| formula | functional | remark | electron barrier [eV] |
|---|---|---|---|
| film of Si0.8Y0.2O1.38N0.35 on ML WSe2 | ML-r2SCAN with hybrid band edges | a learned potential made the glass; this method failed a lab check | 1.9 |
| amorphous Y2Zr2O7 on monolayer WS2 | ML-r2SCAN with hybrid band edges | a learned potential made the glass; this method failed a lab check | 2.5 |
| film of La0.6Al0.4O1.5 on GaN | ML-r2SCAN with hybrid band edges | a learned potential made the glass; this method failed a lab check | 2.0 |
| amorphous Sr0.7Si0.3O1.3 on 4H-SiC | ML-r2SCAN with hybrid band edges | a learned potential made the glass; this method failed a lab check | 0.6 |
| amorphous La0.7P0.3O1.8 on SiGe3 | ML-r2SCAN with hybrid band edges | a learned potential made the glass; this method failed a lab check | 3.2 |
| film of Ba0.5Ta0.5O1.07N0.46 on 4H-SiC | ML-r2SCAN with hybrid band edges | a learned potential made the glass; this method failed a lab check | 0.3 |
| film of P0.8Mg0.2O2.2 on ML MoSe2 | ML-r2SCAN with hybrid band edges | a learned potential made the glass; this method failed a lab check | 2.4 |
| film of B0.8Al0.2O1.5 on 4H-SiC | ML-r2SCAN with hybrid band edges | a learned potential made the glass; this method failed a lab check | 3.0 |
| film of In0.9Mg0.1O1.45 on ML MoTe2 | ML-r2SCAN with hybrid band edges | a learned potential made the glass; this method failed a lab check | -1.0 |
| film of Sc0.6Sr0.4O0.79N0.34 on Si | ML-r2SCAN with hybrid band edges | a learned potential made the glass; this method failed a lab check | 1.1 |
| amorphous Al0.7Si0.3O0.37N0.86 on Ga2AsSb | ML-r2SCAN with hybrid band edges | a learned potential made the glass; this method failed a lab check | 2.2 |
| amorphous Ba0.8Si0.2O1.2 on GaN | ML-r2SCAN with hybrid band edges | a learned potential made the glass; this method failed a lab check | 1.3 |
| film of Ti0.8Hf0.2O1.45N0.36 on ML MoTe2 | ML-r2SCAN with hybrid band edges | a learned potential made the glass; this method failed a lab check | 0.0 |
| amorphous Nd0.6Nb0.4O1.9 on monolayer WS2 | ML-r2SCAN with hybrid band edges | a learned potential made the glass; this method failed a lab check; 4f levels left out | 2.1 |
| film of Ca0.8Nb0.2O1.7 on ML WS2 | ML-r2SCAN with hybrid band edges | a learned potential made the glass; this method failed a lab check | 2.7 |
| amorphous Al0.7Si0.3O1N0.43 on Ge | ML-r2SCAN with hybrid band edges | a learned potential made the glass; this method failed a lab check | 2.8 |
| amorphous HoNbO4 on InGaAs2 | ML-r2SCAN with hybrid band edges | a learned potential made the glass; this method failed a lab check; 4f levels left out | 2.0 |
| film of P2Zr2O9 on Ge7Sn | ML-r2SCAN with hybrid band edges | a learned potential made the glass; this method failed a lab check | 3.4 |
| amorphous Si0.9Sc0.1O1.95 on InAs | ML-r2SCAN with hybrid band edges | a learned potential made the glass; this method failed a lab check | 5.1 |
| film of Sm0.8P0.2O1.7 on GaN | ML-r2SCAN with hybrid band edges | a learned potential made the glass; this method failed a lab check; 4f levels left out | 2.1 |
| film of Ge0.6Hf0.4O1.22N0.52 on GaN | ML-r2SCAN with hybrid band edges | a learned potential made the glass; this method failed a lab check | 1.1 |
| film of Nd0.6Sc0.4O1.5 on ML WSe2 | ML-r2SCAN with hybrid band edges | a learned potential made the glass; this method failed a lab check; 4f levels left out | 2.8 |
| film of Nb0.9La0.1O1.75N0.44 on 4H-SiC | ML-r2SCAN with hybrid band edges | a learned potential made the glass; this method failed a lab check | -0.6 |
| film of HfxSn1−xO2 (x = 0.7) on In2AsP | ML-r2SCAN with hybrid band edges | a learned potential made the glass; this method failed a lab check | 1.8 |
| film of Hf0.8Sc0.2O1.38N0.35 on ML WSe2 | ML-r2SCAN with hybrid band edges | a learned potential made the glass; this method failed a lab check | 1.5 |
| amorphous La1O0.91N0.39 on monolayer MoS2 | ML-r2SCAN with hybrid band edges | a learned potential made the glass; this method failed a lab check | 2.2 |
| film of HfxSn1−xO2 (x = 0.7) on 4H-SiC | ML-r2SCAN with hybrid band edges | a learned potential made the glass; this method failed a lab check | -0.2 |
| amorphous Ba0.7Sc0.3O1.15 on monolayer WS2 | ML-r2SCAN with hybrid band edges | a learned potential made the glass; this method failed a lab check | 3.0 |
| film of Ge2Tm2O5 on 4H-SiC | ML-r2SCAN with hybrid band edges | a learned potential made the glass; this method failed a lab check; 4f levels left out | 0.0 |
| film of ZrO1.45N0.36 on InAs | ML-r2SCAN with hybrid band edges | a learned potential made the glass; this method failed a lab check | 2.4 |
| amorphous B1O1.09N0.27 on AlGaAs2 | ML-r2SCAN with hybrid band edges | a learned potential made the glass; this method failed a lab check | 3.1 |
| amorphous Si0.9Hf0.1O2 on GaAs | ML-r2SCAN with hybrid band edges | a learned potential made the glass; this method failed a lab check | 3.8 |